A fitted model's guesses (not first-principles results).

Calculations on the lanthanum platinum gold arsenide La₂Pt₃AuAs₄ (P-4m2) with ML-r2SCAN yield a plasma energy ħω_p of 3.5 eV.